{"compound": "CaAgAsO4", "space_group": "I-4", "system": "(123) surface", "method": "ML-r2SCAN+rVV10", "ionization energy [eV]": 6.10}
{"compound": "Cu3Au(111)/FeB-structured TiSi(110) interface", "method": "ML-r2SCAN+rVV10", "remark": "this method failed a lab check", "reversible work per unit area to separate the interface into two free surfaces [J/m²]": 2.66}
{"compound": "amorphous Si60Mg17La13Y10 oxynitride with 56% N", "method": "ML-r2SCAN+rVV10", "remark": "a learned potential made the glass", "Young modulus [GPa]": 137}
{"compound": "monolayer TiS3 on Au(100)", "method": "ML-r2SCAN+rVV10 with HSE06 band edges", "remark": "this method failed a lab check", "n-type SBH [eV]": 0.25}
{"compound": "Sb(0001)/Ti-ended 211 MAX-structured Ti2GaC(0001) interface", "method": "ML-r2SCAN+rVV10", "remark": "this method failed a lab check", "reversible work per unit area to separate the interface into two free surfaces [J/m²]": 2.19}
{"compound": "La2InSi2", "space_group": "Pbam, orthorhombic", "method": "ML-DFT-r2SCAN", "room-temperature resistivity [uOhm cm]": 70}
{"compound": "Cmcm CaAg(010) on P-3m1 HfS2(0001)", "method": "ML-r2SCAN+rVV10 with HSE06 band edges", "remark": "this method failed a lab check", "n-type SBH [eV]": 0.26}
{"compound": "CaTiO3(010) (Pnma)/MgS(100) (Fm-3m) heterostructure, lattice match 2", "method": "ML-r2SCAN+rVV10 with HSE06 band edges", "VBO (CaTiO3 relative to MgS) [eV]": -2.05}
{"compound": "Mg5Al14Ge5P24", "space_group": "P1, triclinic", "method": "ML-DFT-PBEsol", "G [GPa]": 39.3}
{"compound": "Dy2Ni2Al", "space_group": "Immm", "method": "ML-DFT-r2SCAN", "G [GPa]": 38.1}
{"compound": "Pd5B2(100) (C2/c)/Sm2O2S(0001) (P-3m1) interface", "method": "ML-r2SCAN+rVV10", "remark": "this method failed a lab check", "work per unit area to separate the interface into two free surfaces [J/m²]": 1.42}
{"compound": "(113)-oriented Pt5BiIn surface", "space_group": "P4/mmm, tetragonal", "method": "ML-DFT-r2SCAN", "surface energy σ [J/m²]": 1.15}